- Sr3Ca2Si2N6 [C2/c]: ML-DFT-HSE06 electronic part of the relative permittivity (ε_el) 4.6
- Ca3In2Ge3O12 [Ia-3d]: ML-r2SCANh electronic part of the relative permittivity (ε_el) 3.3
- tetragonal Hf2RuPdSb2 [I-42d]: ML-DFT-HSE06 electronic part of the relative permittivity (ε_el) 15
- GdYGaAlO6 [I41/a]: ML-DFT-HSE06 electronic part of the relative permittivity (ε_el) 3.8
- rhombohedral lanthanum aluminum oxide [R-3]: ML-DFT-r2SCAN electronic part of the relative permittivity (ε_el) 4.1
- orthorhombic Ba6CeS8 [Aem2]: ML-DFT-HSE06 electronic part of the relative permittivity (ε_el) 4.6
- triclinic Sb3AsP2Se5S10 [P-1]: ML-DFT-r2SCAN r2SCAN-calculated ε_inf 6.6
- rhombohedral ScAl(BiO3)2 [R-3]: ML-DFT-r2SCAN electronic part of the relative permittivity (ε_el) 5.8
- orthorhombic Y2CrS4 [Pca2_1]: ML-DFT-r2SCAN electronic part of the relative permittivity (ε_el) 8
- LiPr4CoO8 [Cmmm]: ML-DFT-HSE06 electronic part of the relative permittivity (ε_el) 4.6
- hexagonal SrB4Se7 [P-6]: ML-DFT-r2SCAN r2SCAN-calculated ε_inf 6.6
- monoclinic KNa3Mn2O6 [C2/m]: ML-r2SCAN+U and HSE06 electronic part of the relative permittivity (ε_el) 4.1